A machine-learned model estimated all of the following values to approximate the stated functional; they are not calculations or measurements. Some random noise has been added.

According to estimated HSE06, the overall cluster binding energy (all species neutral, positive when more stable than the fully separated parts) for the vacancy-dopant cluster AlS3V in elemental silicon equals 8.8 eV.
According to estimated HSE06, the binding energy of the complex (positive means attraction) for neutral pair from neutral constituents for the Br–Zn complex (Br_O–Znᵢ) in antiferrodistortive strontium titanate equals about 0.05 eV.
Estimated HSE06 binding energy for neutral pair from neutral constituents (positive = bound) for a defect pair of manganese in an interstitial position and sulfur in an interstitial position in diamond-cubic germanium: 1.27 eV.
With the estimated r2SCAN+rVV10 functional, the work of separation after relaxation for W(110)/La$_2$SiO$_5$(-101) with a sheet density of 1.2e15 N atoms per cm² between film and substrate (remark: this method failed a lab check: a work of adhesion's change between two substrates) works out to 1.6 J m-2.
System: a complex of O at the Si position and Pd in an interstitial position in zinc blende Si0.5Ge0.5 (F-43m, #216, an ordered alloy); functional: estimated HSE06; association energy (positive = bound) for neutral pair from neutral constituents: 1.7 eV.
Entry for the PtPb$_4$/Ge(111) interface with interstitial H (remark: an idealized interface): estimated r2SCAN interface segregation energy (lowest-energy interface site minus semiconductor bulk site) = about -1.0 eV.
Property: relaxed separation work (lower of the values for leaving the impurity on the film or on the substrate); system: the Fe(110)-on-Al-terminated LiAlO$_2$(101) interface carrying 1.2e15 atoms/cm² of F (remark: not checked against measurements); estimated r2SCAN value: 0.8 J m-2.
Next is a layer of Cr(110) on a substrate of rock salt-type TaN(001) with F at an areal density of 10.4 nm^-2 sandwiched between them (remark: not checked against measurements), where estimated r2SCAN puts the separation energy per unit area (after relaxation, impurity kept on the side that minimizes the energy) at about 0.93 J m-2.
For a nearest-neighbor As_Ge–Re_Ge pair in diamond-cubic Ge (Fd-3m), the E_bind (neutral defects, energy released on pairing) expected from estimated HSE06 is 1.4 eV.
Density functional theory with estimated HSE06 puts the complex binding energy (> 0 is attractive) for neutral pair from neutral constituents for a nearest-neighbor Ruᵢ–Crᵢ pair in cubic Sc₂O₃ (#206) at -0.1 eV.
The estimated HSE06 data give the binding energy (positive if they attract) (between neutral defects) for the nickel-sulfur pair (Ni_i–S_i) in germanium as about 1.2 eV.
Going by estimated HSE06, the association energy for neutral defects (> 0 is attractive) for Ba on Sr's site next to interstitial Pd in tetragonal SrTiO3 (I4/mcm) should be 0.6 eV.
Within the estimated r2SCAN+rVV10 approximation, the interfacial work of separation for Ti-terminated Ti$_5$Si$_3$(0001) covered first with Cl at an areal density of 8.4 nm^-2 and then with Ag(111) (remark: this method has passed no lab check, and failed one on pairs that react) takes the value 0.29 J m-2.
